Formula & Method & Interface energy [J/m^2] \\
\hline
calcium digermanide/cadmium telluride (001) interface & ML-DFT (r2SCAN) & -0.85 \\
Au2Ga/N-terminated diamond(111) interface & ML-DFT (r2SCAN) & 4.11 \\
Ti3Ir/boron arsenide (110) interface & ML-DFT (r2SCAN) & 0.20 \\
titanium silicon carbide/gallium arsenide (110) interface & ML-DFT (r2SCAN) & -0.72 \\